Estimates, from a fitted model

# ML-estimated highest phonon frequency ω_max [cm^-1]; ML-estimated thermal conductivity k [W/mK]; ML-estimated formation enthalpy [eV/atom]
P-1 Li2CdW2O8 is 912 1.7 -2.19
RbAs2O6 is 950 3.3 -1.62
NaB0.8In0.2O2 is 1387 2.1 -2.40
CuKSiC2 is 1233 9 0.09
Sr2Mn0.39Ni0.61TeO6 is 758 2.4 -2.32
Tb5Co4Si7 is 379 15 -0.80
VNaPHO5 is 2117 3.4 -2.34
GdYbO3 (gadolinium ytterbium oxide) is 611 3.7 -3.77
Zr0.04Hf0.96S3 (zirconium hafnium sulfide) is 523 4.4 -1.54
Hg0.91Cd0.09Se (mercury cadmium selenide) is 185 0.8 -0.26
Ca3Cs4C3S11 is 1119 0.9 -1.25
NaAuC2N2 is 2203 2.0 0.10
TaOAu2 is 355 16 -0.77
TiFe4O12 is 840 4.1 -1.53
NaNi0.92Mn0.08F3 (sodium nickel manganese fluoride) is 549 3.0 -2.60
Sr3MnNb2O9 is 809 2.0 -3.09